Surrogate-model predictions

Within ML-predicted r2SCAN+rVV10, the ZrO2 (110) (polar orthorhombic hafnia type)–Pt3Sn (111) interface (remark: this method failed a lab check: a work of adhesion's change between two substrates) is found to have an ideal work of separation of 1.5 J m⁻². Within ML-predicted r2SCAN+rVV10, Fd-3m HfMo2 (100) with a Fm-3m Pb (100) overlayer is found to have an ideal work of separation of 2.8 J m⁻². Within ML-predicted r2SCAN+rVV10, R-3m Ba3As2O8 (0001) with a R-3m B13C2 (0001) overlayer (remark: this method failed a lab check: work of separation) is found to have an ideal work of separation of 2.7 J m⁻². Pnma NiGe(101) on P63/mmc RhTe(10-10) was studied in ML-predicted r2SCAN+rVV10, where its ideal work of separation equals 1.6 J m⁻². Within ML-predicted r2SCAN+rVV10, Fm-3m Rb2O (100) with a Fm-3m Ir (100) overlayer (remark: this method failed a lab check: work of separation) is found to have an ideal work of separation of 0.7 J m⁻². Fm-3m Na2S (111) with a Pm-3m ScPt (111) overlayer was studied in ML-predicted r2SCAN+rVV10 (remark: this method failed a lab check: work of separation), where its ideal work of separation equals 1.4 J m⁻². P4132 Ta3Al2C(110) on F-43m LiZnN(100) was studied in ML-predicted r2SCAN+rVV10 (remark: this method failed a lab check: work of separation), where its ideal work of separation equals 2.8 J m⁻². Al(001) on Y-ended YB2(0001) (aluminium diboride structure) was studied in ML-predicted r2SCAN+rVV10 (remark: this method has passed no lab check, and failed one on pairs that react), where its ideal work of separation equals 2.7 J m⁻². Within ML-predicted r2SCAN+rVV10, P4/mbm KAlF4 (001) with a Cmcm TiSi2 (001) overlayer (remark: this method failed a lab check: work of separation) is found to have an ideal work of separation of 0.2 J m⁻². Within ML-predicted r2SCAN+rVV10, Pmmn Cu3Al (001) with a Fm-3m Cu (111) overlayer is found to have an ideal work of separation of 3.4 J m⁻². P21/c La2Si2O7 (001) with a P4/mmm TiAl (110) overlayer was studied in ML-predicted r2SCAN+rVV10 (remark: this method failed a lab check: work of separation), where its ideal work of separation equals 1.3 J m⁻². Pnma SnS (100) with a Pm-3m HoTl (111) overlayer was studied in ML-predicted r2SCAN+rVV10 (remark: this method failed a lab check: work of separation), where its ideal work of separation equals 1.5 J m⁻². Pnnm FeP2 (010) with an I4/mcm Mo5Si3 (100) overlayer was studied in ML-predicted r2SCAN+rVV10 (remark: this method failed a lab check: work of separation), where its ideal work of separation equals 3.4 J m⁻². the Ga-terminated 211 MAX-structured Ti2GaC (0001)–TiAl (101) interface was studied in ML-predicted r2SCAN+rVV10 (remark: this method has passed no lab check, and failed one on pairs that react), where its ideal work of separation equals 3.3 J m⁻². Pm-3m Ti3AlC (100) with a Pm-3m NiAl (110) overlayer was studied in ML-predicted r2SCAN+rVV10, where its ideal work of separation equals 3.1 J m⁻². P63/mmc NbSe2 (0001) with an Im-3m Cr (111) overlayer was studied in ML-predicted r2SCAN+rVV10, where its ideal work of separation equals 2.5 J m⁻². Within ML-predicted r2SCAN+rVV10, Immm CsS (010) with a R-3m KPrO2 (10-14) overlayer is found to have an ideal work of separation of 0.3 J m⁻². Within ML-predicted r2SCAN+rVV10, Fm-3m ZrN (100) with a Cmcm FeAl6 (001) overlayer is found to have an ideal work of separation of 1.8 J m⁻². Within ML-predicted r2SCAN+rVV10, Pa-3 PtAs2 (100) with a Pm-3m LuMg (100) overlayer (remark: this method failed a lab check: work of separation) is found to have an ideal work of separation of 3.1 J m⁻². Within ML-predicted r2SCAN+rVV10, P63/mmc Ti2GaN (0001) with a Pm-3m LaCd (110) overlayer is found to have an ideal work of separation of 2.8 J m⁻². Within ML-predicted r2SCAN+rVV10, Pm-3m PbTiO3 (100) with an Immm V3B4 (001) overlayer (remark: this method failed a lab check: work of separation) is found to have an ideal work of separation of 3.1 J m⁻². P-6m2 MoP(10-10) on P21/c LaTaO4(011) was studied in ML-predicted r2SCAN+rVV10 (remark: this method failed a lab check: work of separation), where its ideal work of separation equals 0.7 J m⁻². Within ML-predicted r2SCAN+rVV10, P-3m1 MgI2 (0001) with a P21 HfZrO4 (001) [ferroelectric hafnia (100)] overlayer is found to have an ideal work of separation of 0.3 J m⁻². Within ML-predicted r2SCAN+rVV10, F-43m ScNiBi(110) on I-42d AgGaTe2(110) is found to have an ideal work of separation of 1.6 J m⁻².